Surrogate-model predictions

cubic Mo3Si(110) covered by cubic HfN(100) was studied in surrogate r2SCAN+rVV10, where its work of separation equals 3.4 J/m2.
cubic BaF2(110) covered by tetragonal Mo5Si3(110) was studied in surrogate r2SCAN+rVV10 (remark: this method failed a lab check: work of separation), where its work of separation equals 0.8 J/m2.
Ca(001) on YB6(111) (calcium hexaboride structure) was studied in surrogate r2SCAN+rVV10 (remark: this method has passed no lab check, and failed one on pairs that react), where its work of separation equals 1.5 J/m2.
Sn(100)/monazite-type LaPO4(010) was studied in surrogate r2SCAN+rVV10 (remark: this method failed a lab check: a work of adhesion's change between two substrates), where its work of separation equals 0.4 J/m2.
Within surrogate r2SCAN+rVV10, tetragonal NbAs(001) covered by tetragonal CrO2(110) is found to have a work of separation of 3.7 J/m2.
Within surrogate r2SCAN+rVV10, Zr(0001)/rhombohedral MoB2-type MoB2(10−14) (remark: this method has passed no lab check, and failed one on pairs that react) is found to have a work of separation of 4.7 J/m2.
Within surrogate r2SCAN+rVV10, hexagonal Ta4AlC3(0001) covered by C15 YPt2(100) is found to have a work of separation of 4.1 J/m2.
P213 PtAl(100) on Pnma TiB(001) was studied in surrogate r2SCAN+rVV10, where its work of separation equals 3.3 J/m2.
P4/nmm LaSF(101) on I4/m Ga2Te5(101) was studied in surrogate r2SCAN+rVV10, where its work of separation equals 0.5 J/m2.
Fm-3m Co2MnSi(111) on F-43m BAs(111)B was studied in surrogate r2SCAN+rVV10 (remark: this method failed a lab check: work of separation), where its work of separation equals 3.2 J/m2.
Within surrogate r2SCAN+rVV10, R-3c ZnCO3(10-14) on P63mc CdS(11-20) is found to have a work of separation of 0.3 J/m2.
Zn(0001)/TiO2-terminated cubic perovskite-type SrTiO3(001) was studied in surrogate r2SCAN+rVV10 (remark: this method failed a lab check: a work of adhesion's change between two substrates), where its work of separation equals 0.7 J/m2.
Within surrogate r2SCAN+rVV10, La(111)/rock salt-type VC(110) (remark: this method has passed no lab check, and failed one on pairs that react) is found to have a work of separation of 3.8 J/m2.
Within surrogate r2SCAN+rVV10, Fm-3m TaC(100) on Pa-3 MgTe2(100) (remark: this method failed a lab check: work of separation) is found to have a work of separation of 0.8 J/m2.
Within surrogate r2SCAN+rVV10, cubic ScAs(100) covered by cubic ScB12(111) is found to have a work of separation of 2.4 J/m2.
Within surrogate r2SCAN+rVV10, CsCl-type YbIn(111) covered by cubic TiW(100) [bcc (100)] is found to have a work of separation of 2.9 J/m2.
orthorhombic P(010) covered by tetragonal Pd4S(100) was studied in surrogate r2SCAN+rVV10 (remark: this method failed a lab check: work of separation), where its work of separation equals 2.1 J/m2.
Within surrogate r2SCAN+rVV10, tetragonal BaCu2O2(112) covered by wurtz-kesterite Ag2ZnSiS4(010) is found to have a work of separation of 1 J/m2.
hexagonal CdS(10-10) covered by tetragonal BaAl2Te4(100) was studied in surrogate r2SCAN+rVV10, where its work of separation equals 0.3 J/m2.
antiperovskite Ti3InN(110) covered by pyrite-type PdAs2(100) was studied in surrogate r2SCAN+rVV10, where its work of separation equals 3.5 J/m2.
Within surrogate r2SCAN+rVV10, cubic GaN(110) covered by 1T-PtTe2(0001) (remark: this method failed a lab check: work of separation) is found to have a work of separation of 0.5 J/m2.
Within surrogate r2SCAN+rVV10, Mn5Si3-type Y5Si3(0001) covered by δ-Ni2Si(101) is found to have a work of separation of 3.1 J/m2.
Within surrogate r2SCAN+rVV10, tetragonal TiH2(101) covered by C15 YPt2(100) is found to have a work of separation of 2.5 J/m2.
rhombohedral RbSmO2(10-14) covered by cubic LaRu2(110) was studied in surrogate r2SCAN+rVV10 (remark: this method failed a lab check: work of separation), where its work of separation equals 1.4 J/m2.
orthorhombic Ba3P4(110) covered by cubic PbSe(100) was studied in surrogate r2SCAN+rVV10, where its work of separation equals 0.7 J/m2.
Within surrogate r2SCAN+rVV10, P4mm PbTiO3(210) on F-43m CuI(100) is found to have a work of separation of 0.8 J/m2.
Within surrogate r2SCAN+rVV10, cubic Cu3TaS4(110) covered by cubic GaN(110) is found to have a work of separation of 1 J/m2.
Ce(111) on Ta2C(01−11) (anti-CdI2 structure) was studied in surrogate r2SCAN+rVV10 (remark: this method has passed no lab check, and failed one on pairs that react), where its work of separation equals 3.2 J/m2.
Pm-3m NdZn(110) on Pm-3m KZnF3(110) was studied in surrogate r2SCAN+rVV10 (remark: this method failed a lab check: work of separation), where its work of separation equals 1.4 J/m2.
Within surrogate r2SCAN+rVV10, trigonal CaCd2As2(0001) covered by rutile IrO2(101) (remark: this method failed a lab check: work of separation) is found to have a work of separation of 1 J/m2.
sodalite-type Ca4Al6O13(100) covered by fcc Pt(100) was studied in surrogate r2SCAN+rVV10 (remark: this method failed a lab check: work of separation), where its work of separation equals 1 J/m2.
bcc Ta(111) covered by fcc Al(111) was studied in surrogate r2SCAN+rVV10, where its work of separation equals 4.3 J/m2.